Formula & Symmetry & Theory & Im ε_inter at ħω = 0.75 eV \\
\hline
tetragonal Sr2MgAl2Pt3W9 & P4/mmm & ML-r²SCAN & 29.6 \\